Estimated by a model fitted to DFT

ML-hybrid DFT (HSE06) run on baddeleyite-type HfO2, nearest-neighbor N_{O}–Sc_{Hf} pair (remark: shallow levels aren't counted) finished: (+/2-) charge transition level above the VBM = 2.12 eV
ML-estimated hybrid DFT (HSE06) run on 4H-SiC, nearest-neighbor Au_{Si}–Sr_{Si} pair (remark: shallow levels aren't counted) finished: (-/2-) charge transition level above the VBM = 1.62 eV
ML-predicted hybrid DFT (HSE06) run on BN (F-43m), Cu on B's site next to Fe on B's site (remark: shallow levels aren't counted) finished: (-/2-) charge transition level above the VBM = 3.31 eV
ML-predicted hybrid DFT (HSE06) run on ordered Hf0.5Zr0.5O2 (Pc, No. 7), nearest-neighbor Ag_{Zr}–B_{Hf} pair, alloy in an ordered configuration (remark: shallow levels aren't counted) finished: (-/2-) charge transition level above the VBM = 1.42 eV
estimated hybrid DFT (HSE06) run on wurtzite BeO (P6_3mc, No. 186), nearest-neighbor Re_{Be}–Be_{i} pair (remark: shallow levels aren't counted) finished: (+/0) charge transition level above the VBM = 6.51 eV
surrogate hybrid DFT (HSE06) run on hexagonal GaN, nearest-neighbor Ta_{Ga}–W_{Ga} pair (remark: shallow levels aren't counted) finished: (+/0) charge transition level above the VBM = 2.96 eV
ML-estimated hybrid DFT (HSE06) run on theta-Al2O3, nearest-neighbor Sc_{Al}–Te_{O} pair (remark: shallow levels aren't counted) finished: (4+/3+) charge transition level above the VBM = 0.36 eV
estimated hybrid DFT (HSE06) run on alpha-quartz SiO2 (P3_221, No. 154), nearest-neighbor N_{O}–P_{O} pair (remark: shallow levels aren't counted) finished: (2+/+) charge transition level above the VBM = 1.72 eV